Machine-learning estimates, not calculations

4H-SiC in P63mc, vanadium (V, which isn't a vacancy) on Si's site next to interstitial Cl / ML-predicted HSE (remark: shallow levels aren't counted) / (2+/+) level relative to the valence band maximum: 0.61 eV
bixbyite In2O3 in Ia-3, Li on In's site next to Sc on In's site / ML-HSE / association energy (positive if bound) for Li_In⁰ + Sc_In⁰ → (Li_In–Sc_In)⁰: 0.44 eV
cubic diamond (C), C self-interstitial adjacent to Cl at an interstitial site / ML-estimated HSE (remark: shallow levels aren't counted) / (0/-) level relative to the valence band maximum: 3.82 eV
α-quartz SiO2 in P3221, P on Si's site next to Si on O's site / estimated HSE / association energy (positive if bound) for P_Si⁺ + Si_O²⁺ → (P_Si–Si_O)³⁺: -0.59 eV